Surrogate-model predictions

When I-42d ZnSnP2(110) on Fm-3m Cs2PtCl6(110) is calculated with estimated r²SCAN+rVV10, the work of separation (WoS) is 0.27 J/m².